The following values are all machine-learning estimates of the named functional's results, rather than calculations or measurements. Some random noise has been added.

Evaluating the dopant segregation energy for the RhSi/SiGe(110) interface with interstitial W (remark: an idealized interface) with ML-predicted r2SCAN gives about -2.4 eV.
We consider interstitial S at the Si(001) face beneath a layer of amorphous CaO (remark: an idealized interface; a learned potential made the glass), for which the ML-predicted r2SCAN segregation energy (final minus initial energy as the dopant leaves the semiconductor interior for the best interface site) is about -1.91 eV.
The dopant segregation energy (positive if the dopant prefers the semiconductor interior to every interface site) that ML-predicted r2SCAN assigns to one Ni atom in an interstitial position at the interface of TiOs on Si(111) (remark: an idealized interface) is -2.35 eV.
Applied to vanadium at an interstitial site at the interface of Si(001) with an overlayer of amorphous Al0.6Nd0.4O1.5 (remark: an idealized interface; a learned potential made the glass), ML-predicted r2SCAN gives the segregation energy (dopant energy at the best interface site minus that inside the semiconductor) as about -0.09 eV.
For the interface segregation energy (referenced to the dopant inside the semiconductor, negative if the best interface site attracts it) of CoSi2 on Si(111) with Be at a site normally held by Si at the interface (remark: an idealized interface), ML-predicted r2SCAN yields -1.9 eV.
For a single Co interstitial at the interface that Ge(001) forms with Zr2Si (remark: an idealized interface), ML-predicted r2SCAN gives the interfacial segregation energy (energy at the preferred interface site, taking the semiconductor interior as zero) as about -2.7 eV.
This section concerns Al at an interstitial site sitting between the TiGe2 (C54) film and the Ge(111) surface (remark: an idealized interface), whose interface segregation energy (lowest-energy interface site minus semiconductor bulk site) in ML-predicted r2SCAN is -2.17 eV.
In ML-predicted r2SCAN, the bulk-to-interface transfer energy (dopant energy at the best interface site minus that in the semiconductor) associated with Te occupying one Si site located at the Si(110)/RhO2 boundary (remark: an idealized interface) is -3.3 eV.
Applied to an interstitial Co atom in the interfacial region of Yb3Ge5/Ge(001) (remark: an idealized interface), ML-predicted r2SCAN gives the best-site segregation energy (interface minus semiconductor interior) as -1.5 eV.
Our ML-predicted r2SCAN estimate of the interfacial segregation energy for ZrGe2 (C49) on Ge(111) with B occupying one Ge site at the interface (remark: an idealized interface) is -0.3 eV.
The ML-predicted r2SCAN minimum segregation energy (interface minus semiconductor interior, at the most favourable site) for an interface between Cu and Si(110) containing substitutional S on the Si site (remark: an idealized interface) is about -2.1 eV.
The short answer is that the ML-predicted r2SCAN interface segregation energy for one Cu atom in an interstitial position at the boundary between Si3Ge(001) and a film of amorphous Al0.5Ca0.5O0.91N0.23 (remark: an idealized interface; a learned potential made the glass) is about -0.8 eV.
Turning to an extra Al atom between lattice sites at the interface that Si(110) forms with CaSi (remark: an idealized interface), the ML-predicted r2SCAN segregation energy (negative when the best interface site is more stable than a site inside the semiconductor) amounts to -1.5 eV.
[ML-predicted r2SCAN] The segregation energy for an interstitial Ag atom in the interfacial region of PdIn (CsCl type)/SiGe(001) (remark: an idealized interface) is -1.8 eV.
In ML-predicted r2SCAN, the interfacial segregation energy (energy at the preferred interface site, taking the semiconductor interior as zero) associated with a single Ga atom replacing Si at the interface that SiGe(110) forms with V (remark: an idealized interface) is about -0.73 eV.
In the ML-predicted r2SCAN description of one Bi atom in place of a host Si atom at the SiGe(001) face beneath a layer of PdSn3 (remark: an idealized interface), the dopant segregation energy (best interface site relative to the semiconductor interior, negative if the interface is preferred) is about -0.98 eV.
The dopant segregation energy obtained with ML-predicted r2SCAN for one Mg atom in place of a host Si atom sitting between the Os (hcp) film and the Si(110) surface (remark: an idealized interface) is about -3.2 eV.
